These calculated values have been blurred a little, so none is exact.

The approximate HSE pair binding energy (> 0 is attractive) for neutral pair from neutral constituents for a F dopant on an O site adjacent to a N dopant on an O site (FO–NO) in zircon (ZrSiO₄) is 4.0 eV.
Approximate HSE puts the pair binding energy (> 0 is attractive) for neutral pair from neutral constituents for a substitutional B atom adjacent to a vacancy (BGe–VGe) in diamond-cubic germanium (Fd3̄m, cubic) at -0.62 eV.
If approximate HSE is used for an Al dopant on a Ga site adjacent to a F dopant on an O site (AlGa–FO) in monoclinic IGZO (P2/m, monoclinic, modeled as an ordered alloy), the resulting pair binding energy (> 0 is attractive) for neutral pair from neutral constituents is about 0.8 eV.
With approximate HSE, the pair binding energy (> 0 is attractive) for neutral pair from neutral constituents for a Ca dopant on an Al site adjacent to a Cu interstitial defect (Ca_Al–Cuᵢ) in α-aluminum oxide (R3̄c, rhombohedral) is 7.49 eV.
If you need the pair binding energy (> 0 is attractive) for neutral pair from neutral constituents for Zn on Ga's site next to a vacancy of O in InGaZnO4 (P2/m, an ordered alloy), approximate HSE gives 3.1 eV.
Our approximate HSE estimate of the pair binding energy (> 0 is attractive) for neutral pair from neutral constituents for As on C's site next to S on C's site in C (Fd-3m) (remark: As_C–S_C(0) has rearranged away from the named sites; the host may rearrange around As_C–S_C(0)) is about 3.1 eV.
With approximate HSE, the pair binding energy (> 0 is attractive) for neutral pair from neutral constituents for Si on In's site next to Zn on In's site in zinc-blende InP (F-43m) is 1.65 eV.
Note on an O dopant on a S site adjacent to a Se dopant on a S site (OS–SeS) in molybdenite (molybdenum disulphide) (P6₃/mmc, hexagonal): pair binding energy (> 0 is attractive) for neutral pair from neutral constituents with approximate HSE is about 0.1 eV.
In this work, the pair binding energy (> 0 is attractive) for neutral pair from neutral constituents for an O vacancy adjacent to a H interstitial defect (V_O–Hᵢ) in bixbyite yttria (remark: the atom fills the vacancy) at the approximate HSE level is about 3.3 eV.
The approximate HSE result for the pair binding energy (> 0 is attractive) for neutral pair from neutral constituents of an O vacancy adjacent to a H interstitial defect (V_O–Hᵢ) in cuprite copper(I) oxide is 0.6 eV.
The approximate HSE data give the pair binding energy (> 0 is attractive) for neutral pair from neutral constituents for a C dopant on a Si site adjacent to a P dopant on a Si site (CSi–PSi) in alpha-quartz silicon dioxide as 1.39 eV.
For an In dopant on a Cd site adjacent to a Te vacancy (InCd–VTe) in sphalerite-type cadmium telluride, the pair binding energy (> 0 is attractive) for neutral pair from neutral constituents expected from approximate HSE is about 0.94 eV.
The pair binding energy (> 0 is attractive) for neutral pair from neutral constituents obtained with approximate HSE for interstitial H next to interstitial H in wurtzite GaN (P63mc) is 2.3 eV.
System: a Ga-on-As antisite adjacent to a Se dopant on an As site (GaAs–SeAs) in zinc-blende gallium(III) arsenide; functional: approximate HSE; pair binding energy (> 0 is attractive) for neutral pair from neutral constituents: 1.0 eV.
Q: What is the approximate HSE pair binding energy (> 0 is attractive) for neutral pair from neutral constituents for an Y dopant on an Al site adjacent to a H interstitial defect (Y_Al–Hᵢ) in wurtzite aluminum nitride (P6₃mc, hexagonal)? A: about 0.41 eV.
The entry for a Mg dopant on a Si site adjacent to a N vacancy (MgSi–VN) in beta-silicon nitride records the approximate HSE pair binding energy (> 0 is attractive) for neutral pair from neutral constituents as 4.6 eV.
For an Y dopant on a Zr site adjacent to a H interstitial defect (Y_Zr–Hᵢ) in monoclinic HZO (Pc, monoclinic, modeled as an ordered alloy), approximate HSE gives the pair binding energy (> 0 is attractive) for neutral pair from neutral constituents as about 4.7 eV.
